Mg2IrPt (space group Fm-3m) was studied in ML-r2SCAN, where its modulus of elasticity in shear equals 78 GPa.